Task: estimate the ML-r²SCAN+rVV10 result for melt-quenched amorphous AlSiBiHfON (13.7 at.% Al, 12.4 at.% Si, 10.7 at.% Bi, 6 at.% Hf, 24 at.% O and 33.1 at.% N) (remark: a learned potential made the glass).
Answer: formation energy E_f -1.8 eV atom⁻¹

Task: estimate the ML-r²SCAN+rVV10 with HSE06 band edges result for the MoB(001) (I4_1/amd)/GaAs(100) (F-43m) interface (remark: this method failed a lab check).
Answer: barrier height ΦBn 0.9 eV